1. Ca2AuPtSn4 (Amm2): ML-DFT-r2SCAN absorptive part of the interband relative permittivity at 1.25 eV 21.7
2. La2In2Hf (C2/m): ML-DFT-r2SCAN absorptive part of the interband relative permittivity at 1 eV 33.7
3. ordered CuAlTe1.5Se0.5 (C2), interstitial H atom (H_{i}), at the allowed chemical potentials that minimize its formation energy: ML-r2SCAN+rVV10 with HSE06 band edges (remark: further charges may be stable) formation energy in the 0 charge state with the Fermi level at the valence band maximum 1.91 eV
4. WRe3 (Fm-3m): ML-DFT-r2SCAN d ln M/d ln V 5.59